# Neural-network predictions for materials that may not exist (not simulated directly)

| compound | functional | remark | valence band offset of β-Ga$_{2}$O$_{3}$ with respect to β-Al$_{0.25}$Ga$_{1.75}$O$_{3}$ [eV] |
|---|---|---|---|
| β-Ga2O3/β-Al0.25Ga1.75O3 on β-Al0.25In0.5Ga1.25O3(−201) | an ML model of a dielectric-dependent hybrid + SOC | this method failed a lab check | 0.01 |